Estimates, from a fitted model

Columns: ML-estimated fundamental gap [electron volts]; ML-estimated point of fusion [kelvin]; ML-estimated modulus of rigidity [GPa]
Ni0.085Cu0.085PSe2 is 1.5 715 11.4
Rb2W2O7 is 3.6 1147 31.2
KTlSnSe3 is 1.6 793 9.2
Cs2SI6 is 1.6 738 6.1
Ga2S2.7Se0.3 is 2.9 1370 24.1
Mn0.89Li0.11Te is 1.4 1231 17.4
AgCeSiO4 is 3.2 1664 44.3
Si0.84Ge0.16 is 1.0 1466 61
CsErCdO3 is 3.7 1630 35.7
Cr0.998Mn0.002TaO4 is 2.8 2336 111
Tl0.95Cs0.05I is 2.7 693 8.1
Tm1.7Ho0.3O3 is 5.5 2579 71
Al0.7In0.3As is 2.0 1487 37.5
Cs2Se is 3.3 919 5.8
Pr0.003Sr0.9955Zr0.09Ti0.91O3 is 3.2 2194 104
Bi3LuTe6 is 0.29 1082 19.7